* YMg₂Zn₉ [R-3m]: ML-r2SCAN bulk modulus B0 83 GPa